{"compound": "Ba5Ca3MgSe9", "space_group": "P21", "method": "ML-hybrid DFT (HSE06)", "ε_∞": 4.9}
{"compound": "Tc in Al at 750 K", "method": "ML-DFT (r2SCAN)", "free energy change per solute atom on segregation from the bulk to grain boundaries [eV]": -0.3}
{"compound": "ML MoS2/P0.7Al0.3O2.2 interface", "method": "ML-r2SCAN with hybrid band edges", "remark": "a learned potential made the glass; this method failed a lab check", "conduction band offset ΔE_c (positive if lower in MoS2) [eV]": 2.9}
{"compound": "Gd3Sb", "space_group": "P63/mmc, no. 194", "system": "(20-21) surface plane", "method": "ML-r2SCAN+rVV10", "work function φ [eV]": 3.3}